Wherever a method is named below, the value is a machine-learned estimate of what it would give, not a calculation or measurement. Some random noise has been added.

For Au(111) bonded to VSi$_{2}$(0001) with Cr impurities at 3.8e14 cm⁻² in between (remark: this method has passed no lab check, and failed one on pairs that react), the interfacial work of separation (both surfaces relaxed, impurity retained by the one that binds it more strongly) expected from ML-estimated r2SCAN+rVV10 is about 2.7 J/m2.
For the work of separation for the Au(111)/AlF$_{3}$(11-20) junction incorporating 9.4 atoms of Si per square nanometre (remark: this method failed a lab check: a work of adhesion's change between two substrates), the ML-estimated r2SCAN+rVV10 value is about 0.4 J/m2.
Note on an interface holding 1/2 ML of Al between Ru(0001) and MoO$_{2}$(-101) (remark: not checked against measurements): work of adhesion (energy per area to part the interface into relaxed surfaces, leaving the impurity where the energy is lower) with ML-estimated DFT (r2SCAN) is 1.6 J/m2.
Estimated relaxed work of separation (impurity left on the energetically preferred surface) for CuZn(110)/MoB$_{2}$(01-12) with 13.0 atoms of C per square nanometre between film and substrate (remark: not checked against measurements) (ML-estimated DFT (r2SCAN)): 1.52 J/m2.
The predicted impurity-modified work of separation for Sn(100) on α-cristobalite-structured SiO$_{2}$(111) with 4.8 N atoms per square nanometre where the two meet (remark: not checked against measurements), using ML-estimated DFT (r2SCAN), is 0.9 J/m2.
ML-estimated DFT (r2SCAN) predicts the film-substrate work of separation (including relaxation, with the impurity remaining on the surface where it is more stable) for W(110)/TiSi-terminated Ti$_{5}$Si$_{3}$(10-11) with 7.4 atoms/nm² of Zr between film and substrate (remark: not checked against measurements) to be 3.4 J/m2.
Estimated relaxed work of adhesion for an interface holding Si at a dose of 5.7e14 cm^-2 between Cu(001) and VSi-terminated V$_{3}$Si(001) (remark: not checked against measurements) (ML-estimated DFT (r2SCAN)): about 2.76 J/m2.
The value we adopt for the ML-estimated r2SCAN+rVV10 separation energy per unit area (after relaxation, impurity kept on the side that minimizes the energy) of an overlayer of Sc(0001) on TiSi-terminated Ti$_{5}$Si$_{3}$(0001) with Al at a coverage of 1.25 ML at the buried interface (remark: this method has passed no lab check, and failed one on pairs that react) is 2.7 J/m2.
Note on Sb(0001) on S-terminated Ti$_{2}$SC(0001) with Cl at an areal density of 3.8 nm^-2 trapped beneath the film (remark: this method has passed no lab check, and failed one on pairs that react): work of separation with ML-estimated r2SCAN+rVV10 is 0.44 J/m2.
As for the interface between Ni(111) and baddeleyite-structured ZrO$_{2}$(111) containing O at 0.25 monolayer coverage (remark: not checked against measurements), the relaxed separation work (lower of the values for leaving the impurity on the film or on the substrate) with ML-estimated DFT (r2SCAN) comes out at 1.03 J/m2.
The short answer is that the ML-estimated r2SCAN+rVV10 work of separation after relaxation for Pb(111) in contact with B-terminated VB$_{2}$(0001) across an interface containing a sheet density of 1.0e15 H atoms per cm² (remark: this method has passed no lab check, and failed one on pairs that react) is 0.6 J/m2.
